Crystal	Space group	System	Method	Remark	Result
a-Si29.6Ti7.4O40.9N22	-	-	ML-hybrid DFT (HSE06)	a learned potential made the glass	predicted gap with tail states 3.02 eV
ScAl3SiC4	I4/m	neutral Al vacancy, Al-rich	ML-DFT (r2SCAN)	-	E_form 4.43 eV
Ac5Sn4	Cmce	-	ML-hybrid DFT (HSE06)	-	predicted bandgap 0.00 eV
CuPd6Sc	Fm-3m	-	ML-DFT (r2SCAN)	-	unscreened plasma frequency 4.81 eV
Pb2P3O10(010) surface	Cm	-	ML-DFT (r2SCAN)	-	E_surf 0.44 J/m2
In0.0625Ga0.9375Sb/In0.3125Al0.125Ga0.5625As0.9375P0.0625 heterostructure, pseudomorphic on AlAs0.625Sb0.375(001)	-	-	ML-HSE06 + spin-orbit coupling	this method failed a lab check	valence-band edge of In0.0625Ga0.9375Sb above that of In0.3125Al0.125Ga0.5625As0.9375P0.0625 0.94 eV
Na2HgTaO4F	P2_1/c	-	ML-r2SCAN+U	-	heat of formation -2.36 eV per atom
Bi2Ag2Ba	P4/nmm	-	ML-r2SCAN+rVV10	-	predicted bandgap 0.00 eV
a-Si20Sc18.5O49.2N12.3	-	-	ML-DFT (r2SCAN)	a learned potential made the glass	predicted gap with tail states 3.37 eV
Sr0.5Ca0.5SnO3/PbZr0.5Ti0.5O3 on PrScO3(001)	-	-	an ML model of a dielectric-dependent hybrid + spin-orbit coupling	this method failed a lab check	valence-band edge of Sr0.5Ca0.5SnO3 above that of PbZr0.5Ti0.5O3 -1.65 eV
NiRbBr3(100) surface	I4_122	from the bulk band edges	ML-hybrid DFT (HSE06)	-	ionization energy 7.29 eV
Y4AsP2Se	P1	(1-11) surface	ML-DFT (r2SCAN)	-	E_surf 0.78 J/m2